At the ML-DFT-r2SCAN level, the triclinic Ra2B2O5(1-10) surface in P-1 (from the bulk band edges) shows an IP of 4.54 eV. According to ML-DFT-HSE06, the orthorhombic CsCu5Se3(001) surface in Pmma (from the bulk band edges) has an IP of 2.28 eV. At the ML-DFT-r2SCAN level, the (101) surface of DyCuMo2O8 in P-1 (from the bulk band edges) (remark: 4f levels left out) shows an IP of 5.99 eV. At the ML-r2SCAN+U level, the orthorhombic CaNi2O3(101) surface in Immm (from the bulk band edges) shows an IP of 3.50 eV. According to ML-r2SCAN+rVV10, the rhombohedral RbTbS2(10-14) surface in R-3m (from the bulk band edges) (remark: 4f levels left out) has an IP of 4.87 eV. At the ML-DFT-HSE06 level, the tetragonal Ba3Na3La2PaO10(001) surface in I4/mmm (from the bulk band edges) shows an IP of 3.96 eV. At the ML-DFT-HSE06 level, the orthorhombic K2Ag(CO3)2(100) surface in Fdd2 (from the bulk band edges) shows an IP of 6.54 eV. At the ML-r2SCAN+rVV10 level, the orthorhombic CaCd3S4(010) surface in Pmn21 (from the bulk band edges) shows an IP of 6.37 eV.